{"formula": "orthorhombic Cu2CdGeTe2Se2", "sg": "Fmm2", "case": "vanadium-for-germanium substitution", "xc": "ML-r2SCAN+rVV10 with HSE06 band edges", "remark": "further charges may be stable", "transition level above valence band (+1/0) [eV]": 0.12}
{"formula": "triclinic La2PbFeS6", "sg": "P-1", "xc": "ML-r2SCAN+U", "mean electron mass [electron masses]": 1.38}
{"formula": "monoclinic Sr2InTaO6", "sg": "P21/c", "xc": "ML-DFT-r2SCAN", "static permittivity": 22.3}
{"formula": "a-Ga2O3–SnO2–SiO2 (43.9 mol% Ga2O3, 38.8 mol% SnO2, 17.3 mol% SiO2)", "xc": "ML-r2SCAN+rVV10", "remark": "a learned potential made the glass", "density [g/cm³]": 5.31}
{"formula": "a-P2O5-Nb2O5 (molar ratio 96:4)", "xc": "ML-r2SCAN+rVV10", "remark": "a learned potential made the glass", "density [g/cm³]": 2.68}
{"formula": "a-B25H29N14Si32 (2.413 g/cm3)", "xc": "ML-DFT-r2SCAN", "remark": "a learned potential made the glass", "static dielectric constant": 13.3}
{"formula": "a-La27Ge6As15S52 (at.%)", "xc": "ML-r2SCAN with HSE06's shift", "remark": "a learned potential made the glass; this method failed a lab check", "estimated Tauc gap [eV]": 2.34}
{"formula": "Al0.3125Ga0.6875As0.5625P0.4375–Hg0.4375Zn0.5Mg0.0625S0.875Te0.125 heterointerface grown on GaAs(001)", "xc": "ML-HSE06 with spin–orbit coupling", "remark": "this method failed a lab check", "hole barrier from the first layer into the second [eV]": 0.45}
{"formula": "orthorhombic Ti2Cu2GeSi", "sg": "Pmn21", "case": "(110) slab", "xc": "ML-DFT-r2SCAN", "surface energy [J/m²]": 1.85}
{"formula": "AlGaSi3", "sg": "P3121", "case": "(10-10) surface", "xc": "ML-DFT-r2SCAN", "surface energy [J/m²]": 0.98}
{"formula": "orthorhombic ScW6Mo5", "sg": "Immm", "case": "(130) slab", "xc": "ML-DFT-r2SCAN", "work function [eV]": 4.03}
{"formula": "LaScO3/LaSc0.5In0.5O3 on BaTiO3(001)", "xc": "an ML model of a dielectric-dependent hybrid with spin–orbit coupling", "remark": "this method failed a lab check", "hole barrier from the first layer into the second [eV]": 0.01}
{"formula": "1L-SnO on a Ti3C2Cl2 electrode", "xc": "ML-r2SCAN+rVV10", "unrelaxed work of separation [J/m²]": 0.19}
{"formula": "Im-3m Li(100) on P63/mmc K3Sb(0001)", "xc": "ML-r2SCAN+rVV10", "remark": "this method failed a lab check", "work of separation [J/m²]": 0.30}
{"formula": "CuPN2", "sg": "I-42d", "case": "Zn on Cu's site", "xc": "ML-r2SCAN with HSE06 band edges", "remark": "further charges may be stable", "transition level above valence band (+1/0) [eV]": 3.28}
{"formula": "Pmmn Ag3Sn(001) on Fm-3m CaSe(100)", "xc": "ML-r2SCAN+rVV10 with HSE06 band edges", "remark": "this method failed a lab check", "electron barrier [eV]": 1.22}
{"formula": "IrGe/BAs(001) stack", "xc": "ML-DFT-r2SCAN", "interface energy [J/m²]": 0.85}
{"formula": "triclinic Cs4HfPb3O10", "sg": "P-1", "case": "(011) slab", "xc": "ML-DFT-r2SCAN", "surface energy [J/m²]": 0.37}
{"formula": "1L-Bi2Te3 on a NbSe2 electrode", "xc": "ML-r2SCAN+rVV10", "unrelaxed work of separation [J/m²]": 0.28}
{"formula": "hexagonal Rb25Sn3Ge2As15", "sg": "P63/m", "xc": "ML-G0W0 with spin-orbit coupling", "estimated band gap [eV]": 1.27}
{"formula": "rhombohedral La2CoCrO6", "sg": "R-3", "case": "single Co ↔ Cr site swap, charge: 0", "xc": "ML-r2SCAN+U", "energy to exchange two nearby atoms [eV]": 0.77}
{"formula": "AgInSe2(101)/CuInO2(01-12)", "xc": "ML-r2SCAN+rVV10 with HSE06 band edges", "valence offset (film less substrate) [eV]": 0.31}
{"formula": "crystalline AuBa/a-HfO2, interfacial oxygen 4.5 nm⁻²", "xc": "ML-DFT-r2SCAN", "remark": "a learned potential made the glass", "unrelaxed work of separation [J/m²]": 2.67}
{"formula": "Tl in Ag at 550 K", "xc": "ML-DFT-r2SCAN", "free energy of segregation to grain boundaries [eV]": -0.25}